Calculated results with some random noise added

H_i-Mn_Ga in wurtzite GaN was studied in approximate DFT-HSE06, where its association energy (Mn_Ga[+] + H_i[+] → (Mn_Ga–H_i)[2+], isolated defects minus complex) equals -0.28 eV.
Within approximate DFT-HSE06, V_Si-C_Si in diamond cubic Si is found to have a charge-state transition level (-/0) under the CBM of 0.49 eV.
Ge on Si's site next to S on O's site in alpha-quartz SiO2 (space group P3221) was studied in approximate DFT-HSE06, where its association energy (Ge_Si[0] + S_O[0] → (Ge_Si–S_O)[0], isolated defects minus complex) equals 0.44 eV.
Within approximate DFT-r2SCAN, interstitial Cu (Cu_i) diffusion in zinc-blende CdTe (q = +1) is found to have an energy barrier for three-dimensional migration of 0.58 eV.